According to ML-r2SCAN meta-GGA, AlHO2 in Pnma (remark: without LO-TO splitting) has a highest phonon wavenumber at q = 0 (without LO–TO splitting) of 3098 cm^-1.

At the ML-r2SCAN meta-GGA level, Sm2MnInO6 in P21/c (remark: without LO-TO splitting) shows a highest phonon wavenumber at q = 0 (without LO–TO splitting) of 636 cm^-1.

According to ML-r²SCANh, Li3O4U in I4/mmm (remark: without LO-TO splitting) has a highest phonon wavenumber at q = 0 (without LO–TO splitting) of 621 cm^-1.

At the ML-r²SCAN+rVV10 level, Fe2Mg5O5·2H2O in C2/c (remark: without LO-TO splitting) shows a highest phonon wavenumber at q = 0 (without LO–TO splitting) of 2640 cm^-1.

At the ML-r2SCAN meta-GGA level, GaO6ScTiZn in P2/m (remark: without LO-TO splitting) shows a highest phonon wavenumber at q = 0 (without LO–TO splitting) of 757 cm^-1.

At the ML-r2SCAN meta-GGA level, AlAsGe2In2Li2 in Cc (remark: without LO-TO splitting) shows a highest phonon wavenumber at q = 0 (without LO–TO splitting) of 385 cm^-1.

According to ML-r²SCAN+rVV10, C2H9N4NaO3Mo in P-1 (remark: without LO-TO splitting) has a highest phonon wavenumber at q = 0 (without LO–TO splitting) of 3654 cm^-1.

According to ML-r2SCAN meta-GGA, As2O9Si3 in P-62c (remark: without LO-TO splitting) has a highest phonon wavenumber at q = 0 (without LO–TO splitting) of 1181 cm^-1.

According to ML-r2SCAN meta-GGA, GeMgRu2 in Fm-3m (remark: without LO-TO splitting) has a highest phonon wavenumber at q = 0 (without LO–TO splitting) of 299 cm^-1.

At the ML-r2SCAN meta-GGA level, B2CaF8 in C2/m (remark: without LO-TO splitting) shows a highest phonon wavenumber at q = 0 (without LO–TO splitting) of 1158 cm^-1.

At the ML-r2SCAN meta-GGA level, BiRuIr in P21/c (remark: without LO-TO splitting) shows a highest phonon wavenumber at q = 0 (without LO–TO splitting) of 225 cm^-1.

At the ML-r²SCANh level, AgGaSeTe in I212121 (remark: without LO-TO splitting) shows a highest phonon wavenumber at q = 0 (without LO–TO splitting) of 236 cm^-1.